Learned estimates of DFT results:

According to ML-r²SCAN, amorphous Hf88Ge12 oxide (remark: a learned potential made the glass) has a static dielectric constant of 17.6. At the ML-r²SCAN level, amorphous Si0.41Y0.33Al0.22B0.04O0.7N0.67 (remark: a learned potential made the glass) shows a static dielectric constant of 12.3. At the ML-r²SCAN level, amorphous Al15Se62S23 (at.%) (remark: a learned potential made the glass) shows a static dielectric constant of 7.9. According to ML-r²SCAN, amorphous Hf48Au45Ba7 oxide (remark: a learned potential made the glass) has a static dielectric constant of 17.3. At the ML-r²SCAN level, amorphous (HfO2)0.75(La2O3)0.25 (remark: a learned potential made the glass) shows a static dielectric constant of 21.7. At the ML-r²SCAN level, amorphous Zr40P19C18N23 (at.%, 2.835 g/cm3) (remark: a learned potential made the glass) shows a static dielectric constant of 19.3. At the ML-r²SCAN level, amorphous Al91Sb9 oxynitride with 23% N (remark: a learned potential made the glass) shows a static dielectric constant of 10.1. According to ML-r²SCAN, amorphous W41Sn31Zn28 oxide (remark: a learned potential made the glass) has a static dielectric constant of 12.7.